Please note that all values here are machine-learned estimates of the indicated method's results, not actual calculations or measurements. Some random noise has been added.

Evaluating the binding energy (positive if they attract) (between neutral defects) for interstitial Sc adjacent to substitutional Pt in Si-I with ML-hybrid DFT (HSE06) gives 1.94 eV.
For the Pt3Si (cementite type)/Ge(111) heterointerface hosting substitutional Se on the Ge site (remark: an idealized interface), ML-DFT (r2SCAN) gives the interfacial segregation energy (energy at the preferred interface site, taking the semiconductor interior as zero) as -1.1 eV.
In ML-DFT (r2SCAN), the relaxed work of separation (impurity left on the energetically preferred surface) associated with the interface between Au(001) and CoSi(110) containing 12.3 atoms of N per square nanometre (remark: not checked against measurements) is about 0.4 J/m^2.
Estimated binding energy Eb for neutral pair from neutral constituents (> 0 is attractive) for oxygen at an interstitial site paired with zinc at an interstitial site in β-Si₃N₄ (ML-hybrid DFT (HSE06)): about 4.6 eV.
The impurity-modified work of separation obtained with ML-r²SCAN+rVV10 for Al3Sc(111) on C49-structured TiSi2(010) with Mn at 10.6 atoms per nm² trapped beneath the film (remark: this method has passed no lab check, and failed one on pairs that react) is 3.13 J/m^2.
For a system consisting of the Te_Si substitutional defect at an interface site in the YCu2/Si(111) stack (remark: an idealized interface), the ML-DFT (r2SCAN) segregation energy (energy change on moving the dopant from inside the semiconductor to its most stable interface site) is -2.3 eV.
Note that the ML-hybrid DFT (HSE06) interstitial trapping energy for the defect in diamond-cubic Ge (Fd-3m) made by adding Ni at an interstitial site to the dopant-decorated vacancy GaV (remark: all defects neutral) is about 2.8 eV.
ML-DFT (r2SCAN) predicts the segregation energy (final minus initial energy as the dopant leaves the semiconductor interior for the best interface site) for an interstitial H atom at the boundary between Si(111) and a film of Mo3P (remark: an idealized interface) to be -1.4 eV.
For the Cl-Fe pair (ClS–FeMo) in molybdenite (MoS2) (P63/mmc, No. 194), we find the ML-hybrid DFT (HSE06) E_b (neutral defects, energy cost of separating the pair) to be 1.25 eV.
Checked the ML-hybrid DFT (HSE06) neutral complex binding energy for the nearest-neighbour configuration of the Cu-on-W substitution and Sc at a site normally held by W in 1L-WS2 and got 0.5 eV.
Q: What is the ML-hybrid DFT (HSE06) trapping energy (energy released when the neutral cluster binds one more neutral interstitial) for one Cu atom in an interstitial position added to a complex of one vacancy and one Al on adjoining lattice sites in diamond-cubic Ge (Fd-3m)? A: 3.1 eV.
Next is the interface between Ni(111) and Bi2O3(-101) containing C at 8.3 atoms per nm² (remark: this method failed a lab check: a work of adhesion's change between two substrates), where ML-r²SCAN+rVV10 puts the interfacial work of separation at 1.04 J/m^2.
The binding energy (positive if they attract) (between neutral defects) that ML-hybrid DFT (HSE06) assigns to a pair made of Be replacing Si and Ba replacing Si (Be_Si–Ba_Si) in hafnon (hafnium silicate) is 1.9 eV.
Note on Zr on Ge's site next to interstitial O in zinc-blende SiGe (F-43m, an ordered alloy): binding energy (neutral defects, positive if bound) with ML-hybrid DFT (HSE06) is 2.16 eV.
At the ML-hybrid DFT (HSE06) level, the binding energy (positive if they attract) (between neutral defects) for an interstitial Fe atom neighboring substitutional Bi on the C site in 4H-SiC is 0.5 eV.
Modelling a vacancy with one B and two Ge on neighbouring lattice sites in diamond cubic Si (No. 227) with ML-hybrid DFT (HSE06), one finds that the full dissociation energy (cost of separating the cluster into a vacancy and individual dopants, all neutral) is 1.8 eV.
Density functional theory with ML-hybrid DFT (HSE06) puts the complex binding energy for neutral pair from neutral constituents (energy released on pairing) for Y on Ge's site next to interstitial Cl in diamond-cubic Ge (Fd-3m) at about 2.14 eV.
Entry for the C interstitial at the boundary between SiGe(001) and a film of a-SrO (remark: an idealized interface; a learned potential made the glass): ML-DFT (r2SCAN) best-site segregation energy = -0.17 eV.
